{"formula": "Ti2CoIr2CuAl2", "sg": "No. 38", "xc": "ML-r²SCAN", "zero-point vibrational energy [meV/atom]": 39.9}
{"formula": "InS", "sg": "C2/m", "xc": "ML-r2SCAN+rVV10", "zero-point vibrational energy [meV/atom]": 32.2}
{"formula": "CaHf2O5", "sg": "No. 59", "xc": "ML-r²SCAN", "zero-point vibrational energy [meV/atom]": 63.2}
{"formula": "Sr12Pu3Th9Si6N32", "sg": "No. 2", "xc": "ML-r²SCAN", "zero-point vibrational energy [meV/atom]": 61.4}
{"formula": "ScPtSi", "sg": "No. 62", "xc": "ML-r²SCAN", "zero-point vibrational energy [meV/atom]": 37.5}
{"formula": "Na3Mn2TaO6", "sg": "No. 12", "xc": "ML-r2SCAN+U", "zero-point vibrational energy [meV/atom]": 56.5}
{"formula": "Ac2(CN2)O2", "sg": "F-43m", "xc": "ML-r²SCAN", "zero-point vibrational energy [meV/atom]": 75}
{"formula": "Lu2Ti2O5S2", "sg": "No. 139", "xc": "ML-r²SCAN", "zero-point vibrational energy [meV/atom]": 58.8}
{"formula": "BaSrCo2AsP", "sg": "No. 6", "xc": "ML-r²SCAN", "zero-point vibrational energy [meV/atom]": 31.3}
{"formula": "NiZn2", "sg": "No. 35", "xc": "ML-r²SCAN", "zero-point vibrational energy [meV/atom]": 30.3}
{"formula": "Ti4PdBi2", "sg": "No. 140", "xc": "ML-r²SCAN", "zero-point vibrational energy [meV/atom]": 27.6}
{"formula": "Al6Cu3Sn6As10P5", "sg": "No. 7", "xc": "ML-r2SCAN+rVV10", "zero-point vibrational energy [meV/atom]": 38.3}
{"formula": "AlSbI6", "sg": "No. 194", "xc": "ML-r2SCAN+rVV10", "zero-point vibrational energy [meV/atom]": 18.5}
{"formula": "Zr2Sc10Te5PS3", "sg": "No. 115", "xc": "ML-r²SCAN", "zero-point vibrational energy [meV/atom]": 34.0}
{"formula": "Ca14CoRe7Te8O46", "sg": "R3", "xc": "ML-r2SCAN+U", "zero-point vibrational energy [meV/atom]": 60.9}
{"formula": "Al3CoPbO2", "sg": "Fm-3m", "xc": "ML-r²SCAN", "zero-point vibrational energy [meV/atom]": 55.6}
{"formula": "NaCu2AsS4", "sg": "No. 121", "xc": "ML-r²SCAN", "zero-point vibrational energy [meV/atom]": 35.7}
{"formula": "AgBe2AlS4", "sg": "Pc", "xc": "ML-r²SCAN", "zero-point vibrational energy [meV/atom]": 57.3}
{"formula": "Si3H4CF4", "sg": "No. 15", "xc": "ML-r2SCAN+rVV10", "zero-point vibrational energy [meV/atom]": 133}
{"formula": "Mg3Hf2Al18", "sg": "No. 12", "xc": "ML-r²SCAN", "zero-point vibrational energy [meV/atom]": 40.7}
{"formula": "Hf5CuSb3", "sg": "No. 193", "xc": "ML-r²SCAN", "zero-point vibrational energy [meV/atom]": 24.2}
{"formula": "Sb2SnSe6", "sg": "C2/m", "xc": "ML-r2SCAN+rVV10", "zero-point vibrational energy [meV/atom]": 23.2}
{"formula": "Hf14Zn15Sn3Ge", "sg": "No. 202", "xc": "ML-r²SCAN", "zero-point vibrational energy [meV/atom]": 25.2}
{"formula": "LaAlN2", "sg": "No. 26", "xc": "ML-r²SCAN", "zero-point vibrational energy [meV/atom]": 68.6}